According to ML-r²SCAN, AgBPt [R-3m] has an imaginary part of the dielectric constant due to interband transitions at 1 eV of 27.5.